Estimates from a network trained on simulations for real and hypothetical materials (not simulated directly):

Compound & Symmetry & Theory & E_vac − E_VBM [eV] \\
\hline
ThVGa₂Sn₂O₄F₁₁ (310) surface & #43 & ML-DFT-r2SCAN & 5.72 \\